compound & symmetry & theory & formation energy [eV per atom] \\
\hline
HfNb2O7 & I4mm & ML-r²SCAN+rVV10 & -3.1 \\
Mn2KCs2H7 & Fm-3m & ML-DFT-r2SCAN & -0.2 \\
Cu3TiO4 & P-1 & ML-r²SCAN+rVV10 & -1.6 \\
Ti2ScZnCN3 & P4/mmm & ML-DFT-r2SCAN & -1.3 \\
dimolybdenum phosphide & Pnma & ML-DFT-r2SCAN & -0.4 \\
CoNiAs2S2 & P21 & ML-DFT-r2SCAN & -0.4 \\
SiMoH4Br & Pbca & ML-DFT-HSE06 & -0.2 \\
NpAg2Rb2Te4 & C2/m & ML-r²SCAN+rVV10 & -0.9 \\
PtCrNb & P4/nmm & ML-DFT-r2SCAN & -0.3 \\
Ga2Al2Sb2Te11 & C2 & ML-r²SCAN+rVV10 & -0.3 \\
RbCsPoSe2 & Imm2 & ML-r²SCAN+rVV10 & -1.0 \\
SmPrS3 & Pnma & ML-DFT-r2SCAN & -2.4 \\
Ag14Sc5Se4S11 & Cm & ML-DFT-r2SCAN & -0.8 \\
GaNi2As & Pmmn & ML-r²SCAN+rVV10 & -0.3 \\
AlGaYLa & F-43m & ML-DFT-r2SCAN & -0.5 \\
CuLiZr4 & Cmmm & ML-DFT-r2SCAN & 0.0 \\